Rough figures, taken from calculations and perturbed at random

Calculations on O substituting for As with one Si atom in place of a host As atom as its nearest neighbour in zinc-blende GaAs [F-43m] with approximate HSE06 yield a fixed-charge binding energy for O_As(+1) + Si_As(-1) → O_As–Si_As(0) of 0.17 eV.
Calculations on a single Be atom replacing In in the first coordination shell of a single Se atom replacing P in ZB InP with approximate HSE06 yield a binding energy in the neutral charge state of 1.75 eV.
Calculations on Ga on the Al sublattice and Ge at a site normally held by Al on neighbouring sites in corundum (Al2O3) with approximate HSE06 yield a binding energy (positive if they attract) (Fermi level at mid-gap) of 0.11 eV.
With approximate HSE06, we obtain for the B_Si substitutional defect and P substituting for Si on neighbouring sites in α-quartz SiO2 a +1/0 thermodynamic level (from VBM) of 0.92 eV.
With approximate r2SCAN, we obtain for migration of interstitial Ta in HfO2 [Pca21] (polar orthorhombic, charge +2, unpaired electrons: 1) (remark: r2SCAN's barrier changed by +0.33 eV from the smaller supercell to the larger, so it may not be converged in the cell's size) a migration barrier (along [0 0 1]) of 2 eV.
Calculations on Br on interstitial sites in the +1 charge state in TiO2 [P42/mnm] (rutile) with approximate HSE06 yield a hopping barrier for long-range diffusion (in all three dimensions) of 0.44 eV.
Calculations on the 1NN complex of Y occupying one Hf site with P substituting for Si in hafnon, HfSiO4 with approximate HSE06 (remark: some electrons of P_Si–Y_Hf(-4) may be the host's own; P_Si–Y_Hf(-4) may not be converged) yield a ε(-2/-4) referenced to the valence band edge of 6.48 eV.
Calculations on gallium in place of one zirconium atom next to substitutional scandium on the zirconium sublattice in monoclinic ZrO2 with approximate HSE06 yield a binding energy with the Fermi level at mid-gap of 0.19 eV.
Calculations on a C vacancy beside Ti replacing a Si atom in 4H-SiC with approximate HSE06 yield a pair binding energy at total charge 0 of 2.12 eV.
Calculations on the 1NN complex of a single S atom replacing O with Mg on the Ga sublattice in beta-Ga2O3 [C2/m] with approximate HSE06 (remark: Mg_Ga–S_O(+5) has rearranged away from the named sites; Mg_Ga–S_O(+5) may not be converged; S_O(+4) may not be converged; the host may rearrange around S_O(+4)) yield a binding energy (Fermi level at the host's own trapped hole's level) of 3.74 eV.
Calculations on a complex of the Ge vacancy and one F atom in an interstitial position at nearest-neighbour separation in germanium with approximate HSE06 yield a thermodynamic 0/-1 level above the valence band of 0.33 eV.
With approximate HSE06, we obtain for H at an interstitial site paired with one Mg atom in place of a host Si atom at nearest-neighbour distance in beta-Si3N4 a -1/-3 level, VBM-referenced of 4.8 eV.